Neural-network predictions for possibly hypothetical materials:

Calculations on BaY2S4 (Pnma, no. 62) with ML-r2SCAN yield a shear modulus of 35 GPa.